# Predictions of a model fitted to DFT

Calculations on a BaxPb1−xHfO3 (x = 0.5)/BaSnxTi1−xO3 (x = 0.25) heterostructure, strained to LaGa0.25Sc0.75O3 (001) with an ML model of a dielectric-dependent hybrid + spin-orbit coupling (remark: this method failed a lab check) yield a conduction band offset Ec(BaSn0.25Ti0.75O3) − Ec(Ba0.5Pb0.5HfO3) of -1.03 eV.
Calculations on Sc6YIn5 (Cmmm, no. 65) with ML-r2SCAN yield an elastic shear modulus of 33.6 GPa.